Formula	Space group	Theory	Hole mass [m_e]
Ba35HgO36	P3m1	ML-r2SCAN meta-GGA	2.98
monoclinic Zn2BiO4	C2	ML-r2SCAN meta-GGA	3.12